# Output of a DFT surrogate for real and hypothetical materials (not calculations)

When Pa-3 ZnSe2(100) on P4/nmm LiOH(001) is calculated with ML-r2SCAN+rVV10 with HSE06 band edges, the VBO (ZnSe2 relative to LiOH) is 1.0 eV.
When Fm-3m RbCl(110) on P63mc AlN(11-20) is calculated with ML-r2SCAN+rVV10 with HSE06 band edges, the VBO (RbCl relative to AlN) is -1.7 eV.
We ran ML-r2SCAN+rVV10 with HSE06 band edges on P4/nmm WO3(001) on I-42d CuInS2(110), lattice match 2 and found that its VBO (WO3 relative to CuInS2) is -1.9 eV.
We ran ML-r2SCAN+rVV10 with HSE06 band edges on Pmc21 AlGaN2(010) [wurtzite (10-10)] on P2/c ScTaO4(010) and found that its VBO (AlGaN2 relative to ScTaO4) is 1.9 eV.
When P6_3/mmc WS2(0001) on R-3 ZnSnF6(01-12) is calculated with ML-r2SCAN+rVV10 with HSE06 band edges, the VBO (WS2 relative to ZnSnF6) is 5.9 eV.
We ran ML-r2SCAN+rVV10 with HSE06 band edges on Pca2_1 Bi2MoO6(100) on P2_1/c As2Se3(010) and found that its VBO (Bi2MoO6 relative to As2Se3) is -1.9 eV.
When Fm-3m K2SiF6(110) on Fm-3m ScN(100) is calculated with ML-r2SCAN+rVV10 with HSE06 band edges, the VBO (K2SiF6 relative to ScN) is -6.7 eV.
We ran ML-r2SCAN+rVV10 with HSE06 band edges on Pm-3m KTaO3(100) on R-3m Ba3As2O8(01-12) and found that its VBO (KTaO3 relative to Ba3As2O8) is 0.6 eV.
We ran ML-r2SCAN+rVV10 with HSE06 band edges on Pnma YF3(010) on R-3c PrAlO3(10-14) (remark: 4f levels left out) and found that its VBO (YF3 relative to PrAlO3) is -3.0 eV.
We ran ML-r2SCAN+rVV10 with HSE06 band edges on I4/mmm Ca4As2O(103) on P-3m1 Hf2N2S(0001), fit 2 and found that its VBO (Ca4As2O relative to Hf2N2S) is 1.3 eV.
When P42/mmc PtS(100) on R-3m Sr3V2O8(0001) is calculated with ML-r2SCAN+rVV10 with HSE06 band edges, the VBO (PtS relative to Sr3V2O8) is 3.2 eV.
We ran ML-r2SCAN+rVV10 with HSE06 band edges on Pnma SnS(100) on P4_2/mnm TiO2(100) and found that its VBO (SnS relative to TiO2) is 2.9 eV.
When P4mm PbTiO3(100) on Cmce LaOS(201) is calculated with ML-r2SCAN+rVV10 with HSE06 band edges, the VBO (PbTiO3 relative to LaOS) is -1.6 eV.
When R-3m TlBiS2(10-14) on P4/nmm ThOSe(001) is calculated with ML-r2SCAN+rVV10 with HSE06 band edges, the VBO (TlBiS2 relative to ThOSe) is 1.0 eV.
When P6_3/mmc WS2(0001) on F-43m YPtSb(110) is calculated with ML-r2SCAN+rVV10 with HSE06 band edges, the VBO (WS2 relative to YPtSb) is -1.2 eV.
We ran ML-r2SCAN+rVV10 with HSE06 band edges on Pm-3m CsAu(110) on Pnma ScAlO3(100) and found that its VBO (CsAu relative to ScAlO3) is 3.0 eV.
We ran ML-r2SCAN+rVV10 with HSE06 band edges on P-4m2 AlInP2(112) [zincblende (110)] on Fd-3m Ca2Ta2O7(110) and found that its VBO (AlInP2 relative to Ca2Ta2O7) is 1.5 eV.
We ran ML-r2SCAN+rVV10 with HSE06 band edges on P6_3/mmc InSe(0001) on I4_1/amd ThCl4(100) and found that its VBO (InSe relative to ThCl4) is 3.4 eV.
When Fm-3m NaCl(100) on Pnnm PtO2(110) is calculated with ML-r2SCAN+rVV10 with HSE06 band edges, the VBO (NaCl relative to PtO2) is -1.3 eV.
We ran ML-r2SCAN+rVV10 with HSE06 band edges on Pnma BaCl2(001) on Fd-3m Si(111) and found that its VBO (BaCl2 relative to Si) is -3.6 eV.
When Fddd Ag2SeO4(001) on P6_3mc BeO(10-10) is calculated with ML-r2SCAN+rVV10 with HSE06 band edges, the VBO (Ag2SeO4 relative to BeO) is 1.1 eV.
We ran ML-r2SCAN+rVV10 with HSE06 band edges on Fddd Ag2SeO4(011) on P4mm BaTiO3(110), lattice match 3 and found that its VBO (Ag2SeO4 relative to BaTiO3) is -0.4 eV.
We ran ML-r2SCAN+rVV10 with HSE06 band edges on Cmcm La3TaO7(100) on R-3m RbLuS2(0001) and found that its VBO (La3TaO7 relative to RbLuS2) is -0.7 eV.
When Cc Cu2GeSe3(010) on F-43m CdTe(100) is calculated with ML-r2SCAN+rVV10 with HSE06 band edges, the VBO (Cu2GeSe3 relative to CdTe) is 0.3 eV.
When P-3m1 CaMg2As2(10-11) on P4_2/mnm SnO2(100) is calculated with ML-r2SCAN+rVV10 with HSE06 band edges, the VBO (CaMg2As2 relative to SnO2) is 3.3 eV.
We ran ML-r2SCAN+rVV10 with HSE06 band edges on I4/mmm Sr2ZnN2(110) on R-3m Ba3Nb2O8(01-12) and found that its VBO (Sr2ZnN2 relative to Ba3Nb2O8) is 3.3 eV.
We ran ML-r2SCAN+rVV10 with HSE06 band edges on Fm-3m LiF(100) on Pm-3m BaSnO3(110) and found that its VBO (LiF relative to BaSnO3) is -2.3 eV.
When Pnma Mg2SiO4(100) on Fd-3m MgAl2O4(110) is calculated with ML-r2SCAN+rVV10 with HSE06 band edges, the VBO (Mg2SiO4 relative to MgAl2O4) is -0.1 eV.
We ran ML-r2SCAN+rVV10 with HSE06 band edges on P-3m1 SrMg2N2(0001) on F-43m InP(110), fit 2 and found that its VBO (SrMg2N2 relative to InP) is 0.1 eV.
We ran ML-r2SCAN+rVV10 with HSE06 band edges on Fm-3m SnTe(100) on F-43m GaN(110) and found that its VBO (SnTe relative to GaN) is 2.4 eV.
When F-43m CdTe(100) on R-3m RbSmO2(10-14) is calculated with ML-r2SCAN+rVV10 with HSE06 band edges (remark: 4f levels left out), the VBO (CdTe relative to RbSmO2) is 1.3 eV.
When Pm-3m SrZrO3(100) on P2/c MgWO4(010) is calculated with ML-r2SCAN+rVV10 with HSE06 band edges, the VBO (SrZrO3 relative to MgWO4) is 1.5 eV.